Estimated by a model fitted to DFT

1. hafnon (hafnium(IV) silicate), Be-Na pair (Be_Si–Na_Hf): ML-HSE E_bind (neutral defects, positive = bound) 1.35 eV
2. m-hafnium(IV) oxide, Mo-P pair (Mo_Hf–P_Hf): ML-HSE (remark: shallow levels aren't counted) charge-state transition level (3-/4-) referenced to the VBM 5.31 eV
3. 2H-aluminium nitride, Ba-P pair (Ba_Al–P_Al): estimated HSE (remark: shallow levels aren't counted) charge-state transition level (2+/+) referenced to the VBM 0.73 eV
4. m-zirconium(IV) oxide, Ti-Zr pair (Ti_Zr–Zr_i): surrogate HSE (remark: shallow levels aren't counted) charge-state transition level (2+/+) referenced to the VBM 3.67 eV
5. monoclinic gallium sesquioxide, Mo-N pair (Mo_Ga–N_O): ML-estimated HSE E_bind (neutral defects, positive = bound) 1.5 eV
6. h-boron nitride (space group No. 194), Be-Li pair (Be_B–Li_i): surrogate HSE E_bind (Fermi level at the valence band maximum, positive = bound) 0.98 eV
7. elemental silicon-I, F-Zn pair (F_Si–Zn_Si): surrogate HSE (remark: shallow levels aren't counted) charge-state transition level (+/0) referenced to the VBM 0.8 eV
8. 4H-carborundum, Sc-Li pair (Sc_Si–Li_i): ML-HSE E_bind ((Sc_Si–Li_i)^{•} from Sc_Si^{×} + Li_i^{•}, positive = bound) 0.65 eV